Estimated by a model fitted to DFT

| Formula | Symmetry | System | Theory | Result |
|---|---|---|---|---|
| α-quartz SiO2 | - | nitrogen–iron complex (N_O–Fe_Si) | ML-HSE06 | association energy (energy released on pairing) for (Fe_Si-N_O)′ from Fe_Si′ + N_O× 0.33 eV |
| GaN | - | magnesium–potassium complex (Mg_Ga–K_Ga) | ML-estimated HSE06 | association energy (energy released on pairing) for neutral pair from neutral constituents 1.07 eV |
| zinc-blende InP | F-43m | Mo on In's site next to Si on In's site | ML-estimated HSE06 | association energy (energy released on pairing) for (Mo_In-Si_In)× from Mo_In′ + Si_In• 0.3 eV |
| SiC | F-43m | Ni migration by the interstitial mechanism, 3C, charge +1 | ML-predicted r2SCAN | migration barrier 1.85 eV |